Estimates for ideal, clean interfaces

Within surrogate r2SCAN+rVV10, Fd-3m Ti2C(111) on Cmcm CaTi2O4(010) is found to have a work of separation of 4.31 J m-2.
PdHg(110) (P4/mmm) on a Ga(111) (Cmce) substrate was studied in surrogate r2SCAN+rVV10, where its work of separation equals 2.01 J m-2.
Within surrogate r2SCAN+rVV10, NbRuSb(100) (F-43m) on an YNiBi(100) (F-43m) substrate is found to have a work of separation of 3.29 J m-2.
P63/mmc NiAs(10-10) on Pm-3m PrMg(100) was studied in surrogate r2SCAN+rVV10, where its work of separation equals 2.94 J m-2.